ML-r2SCAN and r2SCAN+rVV10 gives Er2ZrTl2SnSe7 (P-1) a low-frequency dielectric constant of 34.
ML-DFT (r2SCAN) predicts that ordered SnW0.25Mo0.75(110) surface (P4/mmm) has a work function Φ of 4.4 eV.